Values estimated by a neural network for materials that may not exist:

orthorhombic ZrFe₂Al₃ in Cmcm
functional: ML-r2SCAN
unscreened plasma frequency: 2.3 eV

YHf6ScGe8 in Pm
functional: ML-r2SCAN
unscreened plasma frequency: 2.9 eV

trigonal Ba₂AlPd₃Sb₄ in P3̄1m
functional: ML-r2SCAN
unscreened plasma frequency: 3.3 eV

hexagonal Lu₂Os₃Al in P6₃/mmc
functional: ML-r2SCAN
unscreened plasma frequency: 3.3 eV

tetragonal TiNi₇Ge₁₂ in I4mm
functional: ML-r2SCAN
unscreened plasma frequency: 3.4 eV

orthorhombic Cu₃Au₄Zn₄ in Immm
functional: ML-r2SCAN
unscreened plasma frequency: 7.5 eV

Y6Hf3Zn2Ga11Au9 in P-3m1
functional: ML-r2SCAN
unscreened plasma frequency: 2.9 eV

tetragonal BaScPd₂ in P4/mmm
functional: ML-r2SCAN
unscreened plasma frequency: 4.5 eV

tetragonal Pr₅Mn₅Sb₅Au₂ in I4/mcm
functional: ML-r2SCAN
unscreened plasma frequency: 1.6 eV

monoclinic Ca₃Rh₂Cd₄ in C2/m
functional: ML-r2SCAN
unscreened plasma frequency: 3.7 eV

hexagonal La₆ZnBi₂ in P6̄2m
functional: ML-r2SCAN
r2SCAN plasma frequency: 1.6 eV

cubic ScNiRhSn in F4̄3m
functional: ML-r2SCAN
unscreened plasma frequency: 3.8 eV

orthorhombic La₃Pd₃Ga in Cmcm
functional: ML-r2SCAN
unscreened plasma frequency: 2.7 eV

Rh4CuAl3 in Pmmm
functional: ML-r2SCAN
unscreened plasma frequency: 4.5 eV

monoclinic Sr₂GeSn₂ in C2/m
functional: ML-r2SCAN
unscreened plasma frequency: 2.2 eV

tetragonal Hf₈TaZn₂Os₂Rh₂ in P4/mcc
functional: ML-r2SCAN
unscreened plasma frequency: 3.1 eV